Predictions of a model fitted to DFT for real and hypothetical materials (not calculations)

ML-r2SCAN+D3 predicts that melt-quenched amorphous S$_{47}$Sb$_{23}$Si$_{16}$Se$_8$Ga$_6$ (remark: a learned potential made the glass) has a form. energy of -0.4 eV per atom.